Surrogate-model predictions

| formula | method | remark | separation work [J/m2] |
|---|---|---|---|
| TiIr3(100) on top of Ba2PdF6(100) | surrogate r2SCAN+rVV10 | this method failed a lab check: work of separation | 1.65 |